# Estimates from a network trained on simulations for known or invented materials (not first-principles results)

| Formula | Functional | Remark | Hole barrier from the first layer into the second [eV] |
|---|---|---|---|
| interface of PbTiO3 with YScO3, pseudomorphic on KNb0.5Sb0.5O3(001) | an ML model of a dielectric-dependent hybrid with spin–orbit coupling | this method failed a lab check | 1.09 |
| Y0.5Bi0.5Al0.25In0.75O3/SrSnO3 on SrTiO3(001) | an ML model of a dielectric-dependent hybrid with spin–orbit coupling | this method failed a lab check | 1.77 |